Machine-learning estimates, not calculations

Pm-3m ScAl3(110) on Pm-3m VTc(111) was studied in surrogate r²SCAN+rVV10, where its work of separation equals 4.35 J/m².
pyrite-type PdAs2(110) grown on orthorhombic VB(010) was studied in surrogate r²SCAN+rVV10, where its work of separation equals 3.58 J/m².
Within surrogate r²SCAN+rVV10, Fe2P-type Pd2Si(11-21) grown on L12 VRh3(111) is found to have a work of separation of 4.05 J/m².
Within surrogate r²SCAN+rVV10, tetragonal TiAl3(001) grown on tetragonal LiOH(001) (remark: this method failed a lab check: work of separation) is found to have a work of separation of 0.54 J/m².
Within surrogate r²SCAN+rVV10, hexagonal MoN(10-10) grown on cubic SiGe(110) (remark: this method failed a lab check: work of separation) is found to have a work of separation of 2.85 J/m².
Within surrogate r²SCAN+rVV10, NaCl-type HgPo(100) grown on B32 LiGa(110) is found to have a work of separation of 1.45 J/m².
RuAl(110) on top of TiSi-terminated Ti5Si3(0001) (Mn5Si3 structure) was studied in surrogate r²SCAN+rVV10 (remark: this method has passed no lab check, and failed one on pairs that react), where its work of separation equals 4.21 J/m².
Within surrogate r²SCAN+rVV10, Cmcm ScGe(111) on Cmcm Ta3N5(110) (remark: this method failed a lab check: work of separation) is found to have a work of separation of 1.49 J/m².
tetragonal WSi2(001) grown on body-centered cubic W(111) was studied in surrogate r²SCAN+rVV10, where its work of separation equals 4.75 J/m².
Within surrogate r²SCAN+rVV10, cubic Rb2O(100) grown on tetragonal NiF2(100) is found to have a work of separation of 0.4 J/m².
orthorhombic MoGe2(001) grown on tetragonal Dy2O2Te(101) was studied in surrogate r²SCAN+rVV10 (remark: this method failed a lab check: work of separation), where its work of separation equals 1.33 J/m².
tetragonal Hf2Ge(211) grown on hexagonal Ta2GaC(0001) was studied in surrogate r²SCAN+rVV10, where its work of separation equals 4.51 J/m².
Cd(0001) on CaO(001) (rock salt structure) was studied in surrogate r²SCAN+rVV10 (remark: this method failed a lab check: a work of adhesion's change between two substrates), where its work of separation equals 0.63 J/m².
tetragonal Pt2Si(112) grown on tetragonal CuGaSe2(101) was studied in surrogate r²SCAN+rVV10 (remark: this method failed a lab check: work of separation), where its work of separation equals 1.32 J/m².
cubic LaSe(100) grown on 413 MAX phase AlTi4N3(0001) was studied in surrogate r²SCAN+rVV10, where its work of separation equals 2.07 J/m².
orthorhombic perovskite YScO3(001) grown on tetragonal AlInAs2(100) [zincblende (110)] was studied in surrogate r²SCAN+rVV10, where its work of separation equals 1.99 J/m².